Surrogate-model predictions

compound & functional & remark & ideal work of separation (W$_{sep}$) [J m⁻²] \\
\hline
Nd$_{2}$O$_{2}$Se(0001) (P$\bar{3}$m1) grown on CdCl$_{2}$(0001) (R$\bar{3}$m) & ML-r2SCAN+rVV10 & - & 0.5 \\
SrHCl(001) (P4/nmm) grown on KSnAs(10$\bar{1}$0) (P6$_{3}$mc) & ML-r2SCAN+rVV10 & - & 0.27 \\
Zr$_{2}$Si(211) (I4/mcm) grown on VN(100) (Fm$\bar{3}$m) & ML-r2SCAN+rVV10 & - & 2.81 \\
Fd-3m ZrMo2(100) on Fm-3m CdO(100) & ML-r2SCAN+rVV10 & this method failed a lab check: work of separation & 3.14 \\
Pd(111) (Fm$\bar{3}$m) grown on FeBO$_{3}$(0001) (R$\bar{3}$c) & ML-r2SCAN+rVV10 & this method failed a lab check: work of separation & 1.23 \\
Tm(0001) (P6$_{3}$/mmc) grown on RbHoS$_{2}$(0001) (R$\bar{3}$m) & ML-r2SCAN+rVV10 & this method failed a lab check: work of separation & 0.3 \\
Cu$_{2}$S(100) (P4$_{3}$2$_{1}$2) grown on CuGaSe$_{2}$(110) (I$\bar{4}$2d) & ML-r2SCAN+rVV10 & - & 0.55 \\
Pa(110) (I4/mmm) grown on Ru$_{7}$B$_{3}$(0001) (P6$_{3}$mc) & ML-r2SCAN+rVV10 & - & 6.08 \\
P6422 TaSi2(10-10) on P41212 SiO2(001) & ML-r2SCAN+rVV10 & this method failed a lab check: work of separation & 2.36 \\
ZrS(001) (P4/nmm) grown on Ba$_{2}$Nb$_{5}$O$_{9}$(001) (P4/mmm) & ML-r2SCAN+rVV10 & - & 0.95 \\
P63/mmc Cd(10-11) on R-3m HgIn(11-20) & ML-r2SCAN+rVV10 & - & 1.17 \\
LuMg(111) (Pm$\bar{3}$m) grown on TaN(100) (Fm$\bar{3}$m) & ML-r2SCAN+rVV10 & - & 2.4 \\
Be(0001) (P6$_{3}$/mmc) grown on Cu$_{2}$SnTe$_{3}$(010) (Imm2) & ML-r2SCAN+rVV10 & - & 0.98 \\
HoHg(110) (Pm$\bar{3}$m) grown on TaB$_{2}$(10$\bar{1}$1) (P6/mmm) & ML-r2SCAN+rVV10 & - & 2.48 \\
Pm-3m ScAl3(111) on Fm-3m AcH2(111) & ML-r2SCAN+rVV10 & - & 1.43 \\
V$_{3}$Sb(111) (Pm$\bar{3}$n) grown on AlN(0001)A (P6$_{3}$mc) & ML-r2SCAN+rVV10 & this method failed a lab check: work of separation & 3.71 \\